Wherever a method is named below, the value is a machine-learned estimate of what it would give, not a calculation or measurement. Some random noise has been added.

For reference, the ML-estimated HSE06 association energy for neutral defects (positive = bound) for the N-F pair (N(O)–F(i)) in hexagonal La2O3 (P-3m1) is about 0.7 eV.
For the complex formed by W on the Sc site and an interstitial vanadium atom in cubic Sc₂O₃, ML-estimated HSE06 gives the pairing energy for neutral defects (positive = bound) as 1.5 eV.
Next is the bismuth–platinum complex (Bi_O–Pt_i) in bromellite (beryllium oxide), where ML-estimated HSE06 puts the association energy (neutral pair from neutral constituents, positive = bound) at 6.3 eV.
Going by ML-estimated HSE06, the binding energy for neutral defects (positive means attraction) for the Sb_O-Au_i associate in MgO (Fm-3m) should be about 2.2 eV.
Within the ML-estimated HSE06 approximation, the E_bind for neutral defects (positive means attraction) for the indium-tungsten pair (In_Be–Wᵢ) in bromellite (beryllium oxide) takes the value -0.25 eV.
In the ML-estimated HSE06 description of Sb on O's site next to interstitial N in Cu2O (Pn-3m), the binding energy E_b (energy released on pairing) for neutral defects is about 1.8 eV.
[ML-estimated HSE06] The binding energy Eb (neutral pair from neutral constituents, isolated defects minus complex) for a phosphorus atom occupying a beryllium lattice site next to a silicon atom occupying an oxygen lattice site in bromellite (BeO) is 5.18 eV.
Method: ML-estimated HSE06; property: binding energy (positive if they attract) (between neutral defects); structure: a nearest-neighbor Pt(i)–Ru(i) pair in zinc blende gallium antimonide (#216); value: 1.0 eV.
For reference, the ML-estimated HSE06 pairing energy (neutral defects, > 0 is attractive) for a cobalt dopant on a tungsten site neighboring a selenium vacancy defect (CoW–VSe) in 2H-Se2W is 1.5 eV.
Note that the ML-estimated HSE06 binding energy (positive if they attract) (between neutral defects) for the Ga_Sn-Hf_i associate in α-SnO is 1.0 eV.
For Cr on Si's site next to interstitial W in ZrSiO4 (I41/amd), we find the ML-estimated HSE06 binding energy (positive if they attract) (between neutral defects) to be 5.1 eV.
The ML-estimated HSE06 data give the binding energy (neutral pair from neutral constituents, > 0 is attractive) for the complex formed by a copper interstitial defect and substitutional titanium on the zinc site in B4 zinc oxide as 0.20 eV.
The ML-estimated HSE06 number for the E_bind (isolated defects minus complex) for neutral pair from neutral constituents of a vacancy of Mo next to Li on Mo's site in 2H-MoS2 (P63/mmc) is 0.6 eV.
